triclinic HgC₅N₂H₅Pb (P1̄, no. 2) | ML-r2SCAN+rVV10 | electron density-of-states effective mass 1.9 mₑ
tetragonal Sr₂Zn₄AuGe₃ (P4̄m2, no. 115) | ML-DFT (r2SCAN) | lowest bare plasma energy over all polarisations 2.6 eV
monoclinic Ba₂Ac₂O₅ (010) (C2/m, no. 12) | ML-DFT (r2SCAN) | energy of occupied surface states above the valence band maximum 0.18 eV
trigonal Mn₃CrTe₂O₉ (P3̄m1, no. 164) | ML-DFT (r2SCAN) | energy of the next same-spin conduction band above the lowest conduction band 0.4 eV